Estimated by a model fitted to DFT

formula; symmetry; case; method; remark; result
zinc-blende GaAs; -; single C atom replacing Ga immediately neighbouring Si at a site normally held by As; ML-predicted HSE06; -; binding energy at E_F = the conduction band's bottom 0.81 eV
wurtzite GaN; P63mc; Li at an interstitial site adjacent to a single Zr atom replacing Ga; ML-estimated HSE06; -; energy gain upon Zr_Ga(+1) + Li_i(+1) → Zr_Ga–Li_i(+2) -0.37 eV
4H-SiC; -; nearest-neighbor pair of C in place of one Si atom and Br substituting for Si; ML-estimated HSE06; -; stabilization energy of the pair in Br_Si(+1) + C_Si(0) → Br_Si–C_Si(+1) 0.57 eV
β-Ga2O3; -; La_Ga substitution paired with substitutional Nb on the Ga sublattice; ML-estimated HSE06; -; binding energy of the +2 complex 0.23 eV
monoclinic HfO2; -; one H atom in an interstitial position in the first coordination shell of the Ni interstitial; ML-predicted HSE06; -; equilibrium binding energy at mid-gap -0.12 eV
α-quartz GeO2; -; Cl substituting for O next to substitutional Si on the Ge sublattice; ML-predicted HSE06; -; equilibrium binding energy at the conduction band's bottom -0.19 eV
bixbyite Y2O3; -; Fe_Y-O_i pair; ML-predicted HSE06; shallow levels aren't counted; +1/0 thermodynamic level (from VBM) 1.08 eV
HfZrO4; Pc; V_Zr vacancy next to an oxygen interstitial, an ordered alloy; surrogate HSE06; -; binding energy (positive if they attract) (Fermi level at mid-gap) 0.33 eV
bixbyite Sc2O3; -; interstitial Bi with charge +5; ML-r2SCAN; -; energy barrier for diffusion (excluding formation) 2.43 eV
monoclinic ZrO2; P21/c; As on O's site next to C on Zr's site; ML-HSE06; -; fixed-charge binding energy (q = +3) 3.78 eV
α-Al2O3; -; substitutional W on the Al site in the first coordination shell of Sc at a site normally held by Al; surrogate HSE06; -; E_B (neutral) 0.26 eV
wurtzite AlN; -; Co interstitial, q = +2; surrogate r2SCAN; -; migration barrier 1.63 eV
SnO; P4/nmm; migration of interstitial S, tetragonal, charge -2; ML-estimated r2SCAN; -; migration barrier 0.46 eV
Si; Fd-3m; vanadium migration by the interstitial mechanism, diamond-cubic, charge +1; ML-estimated r2SCAN; -; migration barrier 1.26 eV
zinc-blende GaP; -; phosphorus vacancy beside substitutional tungsten on the gallium sublattice; ML-HSE06; -; equilibrium binding energy at mid-gap 1.62 eV
h-BN; P63/mmc; B vacancy paired with Cl occupying one N site at nearest-neighbour distance; ML-HSE06; -; complex binding energy for total charge 0 6.65 eV